## VSb2/H-terminated diamond(001)
ML-r2SCAN with HSE06 band edges results
remark: this method failed a lab check
E_F − E_v at the interface: 0.35 eV

## ScRu/F-terminated diamond(001)
ML-r2SCAN with HSE06 band edges results
remark: this method failed a lab check
E_F − E_v at the interface: 4.65 eV

## Pd2Ga on Ge(001)
ML-r2SCAN with HSE06 band edges results
remark: this method failed a lab check
E_F − E_v at the interface: 0.05 eV

## TiCu2Al on ZnSe(001)
ML-r2SCAN with HSE06 band edges results
remark: this method failed a lab check
E_F − E_v at the interface: 1.31 eV

## Zr3Fe/O-terminated diamond(001)
ML-r2SCAN with HSE06 band edges results
remark: this method failed a lab check
E_F − E_v at the interface: 1.93 eV

## HfN/BAs(001)
ML-r2SCAN with HSE06 band edges results
remark: this method failed a lab check
E_F − E_v at the interface: 0.36 eV

## ZrPd3/β-Ga2O3(001)
ML-r2SCAN with HSE06 band edges results
remark: this method failed a lab check
E_F − E_v at the interface: 3.93 eV

## LuB2/BeTe(110)
ML-r2SCAN with HSE06 band edges results
remark: this method failed a lab check
E_F − E_v at the interface: 0.91 eV

## MoRh3/c-BN(110)
ML-r2SCAN with HSE06 band edges results
remark: this method failed a lab check
E_F − E_v at the interface: 2.69 eV

## CaBi2 on InGaP2(001)
ML-r2SCAN with HSE06 band edges results
remark: this method failed a lab check
E_F − E_v at the interface: 1.10 eV

## NbB/GaAs(110)
ML-r2SCAN with HSE06 band edges results
remark: this method failed a lab check
E_F − E_v at the interface: 0.70 eV

## YRh2/BP(001)
ML-r2SCAN with HSE06 band edges results
remark: this method failed a lab check
E_F − E_v at the interface: 0.92 eV

## ScIr/InGaP2(001)
ML-r2SCAN with HSE06 band edges results
remark: this method failed a lab check
E_F − E_v at the interface: 1.11 eV

## ErZn12/Si(001), with Sc segregated at the interface
ML-r2SCAN with HSE06 band edges results
remark: this method failed a lab check; 4f levels left out
E_F − E_v at the interface: 0.89 eV

## NiZn/AlN(000-1)
ML-r2SCAN with HSE06 band edges results
remark: this method failed a lab check
E_F − E_v at the interface: 2.46 eV

## CaGe2/diamond(111)
ML-r2SCAN with HSE06 band edges results
remark: this method failed a lab check
E_F − E_v at the interface: 1.27 eV